According to ML-r²SCAN and HSE06, Nd3BeCrSe7 (Cmcm) has a static dielectric constant ε_0 of 17.6. At the ML-DFT-r2SCAN level, Ba2EuRuO6 (C2/m) shows a static dielectric constant ε_0 of 29.7. According to ML-r²SCAN+rVV10, Ca2DyTaO6 (P2_1/c) has a static dielectric constant ε_0 of 30.6. At the ML-r²SCAN and r²SCAN+rVV10 level, NpOBr3 (C2/m) shows a static dielectric constant ε_0 of 9.5. According to ML-r²SCAN+U, with HSE06's ε∞, RbVBP2O8(OH) (P2_1/c) has a static dielectric constant ε_0 of 6.47. According to ML-DFT-r2SCAN, Ba4Nb2SeO12 (R3m) has a static dielectric constant ε_0 of 32.8. According to ML-r²SCAN+rVV10 and HSE06, Rb3GaF6 (Fm-3m) has a static dielectric constant ε_0 of 6.25. According to ML-r²SCAN and HSE06, MgCr2Se4 (Fd-3m) has a static dielectric constant ε_0 of 10.4. According to ML-r²SCAN and HSE06, VSrS2 (P2_1/c) has a static dielectric constant ε_0 of 11.9. According to ML-r²SCAN+U, with HSE06's ε∞, K4Ta9Nb3Ge2Te6O36 (P63/mmc) has a static dielectric constant ε_0 of 24.1. According to ML-DFT-r2SCAN, Na12Si4Sn3S18 (P1) has a static dielectric constant ε_0 of 11.2. At the ML-r²SCAN and HSE06 level, RbCaTl7Cd7F24 (Pm-3m) shows a static dielectric constant ε_0 of 22.0. According to ML-DFT-r2SCAN, RbSr4Zr10Si2N19 (Cc) has a static dielectric constant ε_0 of 34.8. According to ML-DFT-r2SCAN, NiMg(O2)2 (C2) has a static dielectric constant ε_0 of 10.5. According to ML-DFT-r2SCAN, Na3Mn2PaTe6 (F222) has a static dielectric constant ε_0 of 16.8. According to ML-DFT-r2SCAN, Hf2TiNiSb4Os2Pd2 (I-42d) has a static dielectric constant ε_0 of 26.3. According to ML-r²SCAN+U and HSE06, Lu6Mn2Ni4O15 (P21/m) has a static dielectric constant ε_0 of 16.1. According to ML-DFT-HSE06, Mg2Ni2GeSeO8 (R-3m) has a static dielectric constant ε_0 of 9.8. According to ML-DFT-r2SCAN, RaGa2B2O7 (Cmcm) has a static dielectric constant ε_0 of 8.4. At the ML-DFT-HSE06 level, Cs2Ge2O3 (I2_13) shows a static dielectric constant ε_0 of 7.7. At the ML-r²SCAN+U and HSE06 level, Co2(N3)(SN4) (Pmn2_1) shows a static dielectric constant ε_0 of 6.8. At the ML-DFT-r2SCAN level, YBiHf2O7 (Cc) shows a static dielectric constant ε_0 of 41.7. At the ML-DFT-r2SCAN level, Ba3In2WO9 (P-3m1) shows a static dielectric constant ε_0 of 29.9. At the ML-r²SCAN and r²SCAN+rVV10 level, Mg2Sr3Se5 (I-4m2) shows a static dielectric constant ε_0 of 12.0. At the ML-DFT-r2SCAN level, CaZnP2O7 (P21) shows a static dielectric constant ε_0 of 8.1. According to ML-r²SCAN+U, K3GeO7 (Ama2) has a static dielectric constant ε_0 of 6.7. At the ML-DFT-r2SCAN level, PbGe15O32 (C2) shows a static dielectric constant ε_0 of 12.2. At the ML-HSEsol level, Ni2AlInS4 (I-4) shows a static dielectric constant ε_0 of 10.4. At the ML-DFT-r2SCAN level, CuAgCl3 (C2/c) shows a static dielectric constant ε_0 of 8.3. According to ML-DFT-r2SCAN, Cu2MgGeSe4 (Pmn21) has a static dielectric constant ε_0 of 10.9. At the ML-DFT-r2SCAN level, SrGeSi2O7 (P21/c) shows a static dielectric constant ε_0 of 7.7. At the ML-DFT-r2SCAN level, NaYTi2Ga2Mo2O14 (P-1) shows a static dielectric constant ε_0 of 45.5.